# Approximate values from a learned model for possibly hypothetical materials (not simulated directly)

| Crystal | Theory | Remark | Result |
|---|---|---|---|
| junction between LaLu₀.₇₅Y₀.₂₅O₃ and BaSnO₃, strained to AgNbO₃ (001) | an ML model of a dielectric-dependent hybrid + spin-orbit coupling | this method failed a lab check | conduction band offset of BaSnO₃ with respect to LaLu₀.₇₅Y₀.₂₅O₃ -4.0 eV |
| junction between AgNbO₃ and LaScO₃, strained to LSAT (001) | an ML model of a dielectric-dependent hybrid + spin-orbit coupling | this method failed a lab check | conduction band offset of LaScO₃ with respect to AgNbO₃ 3.2 eV |